These calculated values have been blurred a little, so none is exact

{"compound": "silicon", "system": "nearest-neighbor pair of a B_Si substitution and Au on the Si site", "method": "approximate HSE06", "-1/-2 thermodynamic level (from VBM) [eV]": 0.84}
{"compound": "monoclinic ZrO2", "space_group": "P21/c", "system": "complex of La on the Zr site and a Nb_Zr substitution", "method": "approximate HSE06", "0/-1 thermodynamic level (from VBM) [eV]": 4.23}
{"compound": "zinc-blende GaAs", "system": "N on As's site next to N on As's site", "method": "approximate HSE06", "remark": "at or just beyond a band edge in HSE06", "(0/-2) level measured from the valence band maximum [eV]": 1.22}
{"compound": "monoclinic HfO2", "system": "Lu_Hf-Nb_Hf complex", "method": "approximate HSE06", "E(-1/-2) − E_VBM [eV]": 5.53}
{"compound": "wurtzite GaN", "system": "lithium on the gallium site beside calcium in place of one gallium atom", "method": "approximate HSE06", "remark": "the host may rearrange around Ca_Ga–Li_Ga(+1); the host may rearrange around Ca_Ga–Li_Ga(0)", "+1/0 level, VBM-referenced [eV]": 0.4}
{"compound": "wurtzite AlN", "space_group": "P63mc", "system": "one Be atom in place of a host Al atom immediately neighbouring one Si atom in place of a host Al atom", "method": "approximate HSE06", "position of the +1/0 level above the VBM [eV]": 0.29}
{"compound": "wurtzite ZnO", "system": "Li replacing a Zn atom paired with N substituting for O", "method": "approximate HSE06", "remark": "the host may rearrange around Li_Zn–N_O(+2)", "transition level for +2/-1 relative to the VBM [eV]": 1.38}
{"compound": "diamond", "system": "one Be atom in place of a host C atom adjacent to an empty C lattice site", "method": "approximate HSE06", "thermodynamic charge transition level (0/-1) from the valence band [eV]": 2.04}
{"compound": "Hf0.5Zr0.5O2 in hafnia's polar orthorhombic form, with Hf and Zr in alternate (001) planes", "system": "Al on Zr's site next to a vacancy of O", "method": "approximate HSE06", "location of ε(0/-1) above the valence band edge [eV]": 4.69}